an ML model of a dielectric-dependent hybrid with spin–orbit coupling predicts that a KTaO3/NaSbO3 heterostructure grown on SrTiO3(001) (remark: this method failed a lab check) has an Ec(NaSbO3) - Ec(KTaO3) of -1.04 eV.
an ML model of a dielectric-dependent hybrid with spin–orbit coupling predicts that CaHfO3/YInO3 on K0.5Ag0.5TaO3(001) (remark: this method failed a lab check) has an Ec(YInO3) - Ec(CaHfO3) of -1.22 eV.
an ML model of a dielectric-dependent hybrid with spin–orbit coupling predicts that a Sr0.5Ca0.5SnO3/SrZr0.5Sn0.5O3 heterostructure grown on Ba0.5Pb0.5Zr0.5Ge0.5O3(001) (remark: this method failed a lab check) has an Ec(SrZr0.5Sn0.5O3) - Ec(Sr0.5Ca0.5SnO3) of 2.37 eV.
an ML model of a dielectric-dependent hybrid with spin–orbit coupling gives a β-Al0.5Ga1.5O3/β-AlIn0.5Ga0.5O3 heterostructure grown on β-Al0.5In0.5GaO3(010) (remark: this method failed a lab check) an Ec(β-AlIn0.5Ga0.5O3) - Ec(β-Al0.5Ga1.5O3) of -0.29 eV.
an ML model of a dielectric-dependent hybrid with spin–orbit coupling predicts that a CaZr0.5Hf0.5O3/AgNbO3 heterostructure grown on Ca0.5Pb0.5Zr0.75Ti0.25O3(001) (remark: this method failed a lab check) has an Ec(AgNbO3) - Ec(CaZr0.5Hf0.5O3) of -2.93 eV.
an ML model of a dielectric-dependent hybrid with spin–orbit coupling gives a NaTaO3/SrZrO3 heterostructure grown on Ca0.5Pb0.5ZrO3(001) (remark: this method failed a lab check) an Ec(SrZrO3) - Ec(NaTaO3) of 1.50 eV.
an ML model of a dielectric-dependent hybrid with spin–orbit coupling predicts that a LaLuO3/Ba0.5Ca0.5ZrO3 heterostructure grown on SrTiO3(001) (remark: this method failed a lab check) has an Ec(Ba0.5Ca0.5ZrO3) - Ec(LaLuO3) of -1.96 eV.
an ML model of a dielectric-dependent hybrid with spin–orbit coupling gives a BaHf0.5Sn0.5O3/La0.5Bi0.5InO3 heterostructure grown on BaSn0.75Ge0.25O3(001) (remark: this method failed a lab check) an Ec(La0.5Bi0.5InO3) - Ec(BaHf0.5Sn0.5O3) of -1.38 eV.
an ML model of a dielectric-dependent hybrid with spin–orbit coupling predicts that a β-In0.25Ga1.75O3/β-AlIn0.25Ga0.75O3 heterostructure grown on β-In0.25Ga1.75O3(010) (remark: this method failed a lab check) has an Ec(β-AlIn0.25Ga0.75O3) - Ec(β-In0.25Ga1.75O3) of 0.81 eV.
an ML model of a dielectric-dependent hybrid with spin–orbit coupling gives a La0.5Y0.5ScO3/LaAl0.25Sc0.75O3 heterostructure grown on AgNbO3(001) (remark: this method failed a lab check) an Ec(LaAl0.25Sc0.75O3) - Ec(La0.5Y0.5ScO3) of -0.02 eV.
an ML model of a dielectric-dependent hybrid with spin–orbit coupling gives a Ba0.5Pb0.5Hf0.75Ti0.25O3/BaGeO3 heterostructure grown on PbTiO3(001) (remark: this method failed a lab check) an Ec(BaGeO3) - Ec(Ba0.5Pb0.5Hf0.75Ti0.25O3) of -2.43 eV.
an ML model of a dielectric-dependent hybrid with spin–orbit coupling predicts that β-Al1.5Ga0.5O3/β-Ga2O3 on β-Al0.75In0.5Ga0.75O3(001) (remark: this method failed a lab check) has an Ec(β-Ga2O3) - Ec(β-Al1.5Ga0.5O3) of -1.23 eV.
an ML model of a dielectric-dependent hybrid with spin–orbit coupling predicts that a β-AlGaO3/β-Al1.5In0.25Ga0.25O3 heterostructure grown on β-AlGaO3(010) (remark: this method failed a lab check) has an Ec(β-Al1.5In0.25Ga0.25O3) - Ec(β-AlGaO3) of -0.19 eV.
an ML model of a dielectric-dependent hybrid with spin–orbit coupling gives a CaHf0.25Ti0.75O3/LaAl0.5Y0.5O3 heterostructure grown on SrTiO3(001) (remark: this method failed a lab check) an Ec(LaAl0.5Y0.5O3) - Ec(CaHf0.25Ti0.75O3) of 2.78 eV.
an ML model of a dielectric-dependent hybrid with spin–orbit coupling gives a LaGaO3/LaScO3 heterostructure grown on LaGa0.5Sc0.5O3(001) (remark: this method failed a lab check) an Ec(LaScO3) - Ec(LaGaO3) of 0.63 eV.
an ML model of a dielectric-dependent hybrid with spin–orbit coupling predicts that a PbZr0.25Ge0.75O3/Ba0.5Pb0.5ZrO3 heterostructure grown on NaTaO3(001) (remark: this method failed a lab check) has an Ec(Ba0.5Pb0.5ZrO3) - Ec(PbZr0.25Ge0.75O3) of 0.64 eV.